| Formula | Symmetry | System | Functional | Remark | Result |
|---|---|---|---|---|---|
| MgAg2SiS3Se(10-1) | P1, no. 1 | - | ML-r2SCAN | - | surface energy γ 0.40 J/m2 |
| V5Na8 | P3m1 | (20-21) surface | ML-r2SCAN | - | surface energy γ 0.33 J/m2 |
| Bi2AlF6 | C2/m | - | ML-r2SCAN | - | bulk modulus B 47.5 GPa |
| SbNbO5 | Pnma, no. 62 | neutral Sb vacancy defect (Vac_Sb), Sb-rich chemical potentials | ML-r2SCAN | - | formation energy E_f 10.39 eV |
| ZnAlSbTe | R3m | Se on Sb's site, in the growth that favours it most | ML-r²SCAN+rVV10 with HSE06 band edges | further charges may be stable | formation energy (E_F = E_g/2) 1.04 eV |
| non-crystalline Si0.89Sc0.11O0.26N1.12 | - | - | ML-r²SCAN+rVV10 | a learned potential made the glass | modulus of elasticity in tension 212 GPa |
| C8H7ClO4S | P-3m1, no. 164 | - | ML-r²SCAN+rVV10 | - | m_h 6.0 m₀ |
| magnesium metasilicate | C2, no. 5 | - | ML-r2SCAN | - | electron band mass 0.48 m₀ |
| Pt3Sn (111) deposited on lithium metasilicate-structured Li2SiO3 (100) | - | - | ML-r²SCAN+rVV10 with HSE06 band edges | - | n-SBH 3.95 eV |
| AuPd2Pt3 | I-42m, no. 121 | - | ML-r2SCAN | - | formation enthalpy 0.02 eV per atom |
| ScBiSr2O6 | P2_1/c, no. 14 | Eu substituting for Sr (Eu_Sr) | ML-r²SCAN with HSE06 band edges | further charges may be stable | (+/0) donor level above the valence band 2.65 eV |
| PtSb on a Si (001) substrate, with Se segregated at the interface | - | - | ML-r²SCAN with HSE06 band edges | this method failed a lab check | n-SBH 0.51 eV |
| Ni8ScLaSb3As6 | R3m, no. 160 | - | ML-r²SCAN+rVV10 | - | shear modulus 47.9 GPa |
| AlAsO4 (01-12) [P3_121] grown on BaNb4O6 (001) [P4/mmm] | - | - | ML-r²SCAN+rVV10 | this method failed a lab check | work of separation 1.85 J/m2 |
| Sn4GaAl7Te4 | I-42d, no. 122 | - | ML-r²SCAN+rVV10, averaged at 300 K | - | average effective mass of holes 0.50 m₀ |
| amorphous SiO2/HfO2 with an oxide layer of 75% Nd and 25% Sr | - | - | ML-r2SCAN | a learned potential made the glass; this method failed a lab check; the HfO2 is largely crystalline | ΔVt -0.774 V |
| Ga4BeMgSe4S2 | R3m, no. 160 | - | ML-r²SCAN and r²SCAN+rVV10 | - | ε(0) 8.7 |
| NdTlSe2 | I-42d | Nd and Tl on each other's sites, charge: 0 | ML-r2SCAN | - | energy cost of swapping two nearby atoms 1.28 eV |
| Fe3Ge on a Ge (111) substrate | - | - | ML-r2SCAN | - | interface energy 1.95 J/m2 |
| InGaAg2S4 | I-4, no. 82 | - | ML-r²SCANh | - | formation enthalpy -0.64 eV per atom |
| BeHg2Te3(100) | Cmc2_1, no. 36 | - | ML-r²SCAN+rVV10 | - | IP 5.28 eV |
| V3Ge on a 3C-SiC (001) substrate | - | - | ML-r²SCAN with HSE06 band edges | this method failed a lab check | n-SBH 0.33 eV |
| Th (111) [Fm-3m] grown on ScPd3 (111) [Pm-3m] | - | - | ML-r²SCAN+rVV10 | this method failed a lab check | work of separation 3.44 J/m2 |
| CaNb2O6 (100) [Pbcn] on top of ZnSnF6 (01-12) [R-3] | - | - | ML-r²SCAN+rVV10 with HSE06 band edges | - | valence band lineup (CaNb2O6 measured from ZnSnF6) 5.20 eV |